Surrogate-model predictions

crystal  space group  case  theory  remark  result
indium gallium zinc oxide (InGaZnO4)  P2/m  Fe incorporated on the In sublattice next to K incorporated on the In sublattice (Fe_In–K_In), alloy with ordered site occupancy  ML-HSE06  -  binding energy (positive if they attract) (Fermi level at the conduction band's bottom) -0.16 eV
gallium nitride (GaN)  -  diffusion of interstitial Mn, q = +1  estimated HSE06  -  migration barrier 1.18 eV
monoclinic HfO2  -  W incorporated on the Hf sublattice next to an interstitial Mn atom (W_Hf–Mn_i)  estimated HSE06  shallow levels aren't counted  transition level above valence band (0/-1) 4.28 eV
aluminum nitride (AlN)  -  As incorporated on the Al sublattice next to Si incorporated on the Al sublattice (As_Al–Si_Al)  estimated HSE06  -  binding energy (positive if they attract) (As_Al(+2) + Si_Al(+1) → As_Al–Si_Al(+3)) -1.12 eV
Nb  Im-3m  N migration by the interstitial mechanism, bcc  ML-r2SCAN  -  migration barrier 1.29 eV
indium phosphide (InP)  -  Al incorporated on the In sublattice next to Nb incorporated on the In sublattice (Al_In–Nb_In)  ML-predicted HSE06  -  binding energy (positive if they attract) (Al_In(0) + Nb_In(+1) → Al_In–Nb_In(+1)) -0.02 eV
4H-SiC  -  Al incorporated on the Si sublattice next to an interstitial N atom (Al_Si–N_i)  surrogate HSE06  -  binding energy (positive if they attract) (Al_Si(0) + N_i(+1) → Al_Si–N_i(+1)) 1.39 eV
rhombohedral AlLaO3  -  Ge incorporated on the La sublattice next to Mg incorporated on the Al sublattice (Ge_La–Mg_Al)  estimated HSE06  -  binding energy (positive if they attract) (Ge_La(+1) + Mg_Al(0) → Ge_La–Mg_Al(+1)) 0.62 eV